Crystal	Theory	Unrelaxed work of separation [J/m²]
monolayer PbI2 on Co(10-10)	ML-r2SCAN+rVV10	0.58
1L Bi2Se3 supported on 1T-TaS2	ML-r2SCAN+rVV10	0.27
1L BiOI supported on Sb(01-12)	ML-r2SCAN+rVV10	0.27
1L SnO supported on Rh(111)	ML-r2SCAN+rVV10	2.33
monolayer Sb2Te3 on NiTe2	ML-r2SCAN+rVV10	0.31
1L SnO supported on ZrC(100)	ML-r2SCAN+rVV10	0.57
1L ZrS3 supported on Bi(01-12)	ML-r2SCAN+rVV10	0.33
monolayer MoSi2N4 on V(100)	ML-r2SCAN+rVV10	1.22
monolayer WSi2N4 on Pd(110)	ML-r2SCAN+rVV10	0.77
1L HfSe2 supported on HfN(100)	ML-r2SCAN+rVV10	1.63
1L MoTe2 supported on Zn(10-10)	ML-r2SCAN+rVV10	0.43
monolayer GaSe on Rh(110)	ML-r2SCAN+rVV10	1.29